# Estimates from a network trained on simulations (not simulated directly)

With ML-r2SCAN+rVV10, we obtain for CuNb2S6 (C2/m) a D$_{calc}$ of 4.31 g cm⁻³.
Calculations on Ca1 Mg5 Sr4 (P4/mmm, #123) with ML-r2SCAN yield an elastic constant C$_{33}$ of 31 GPa.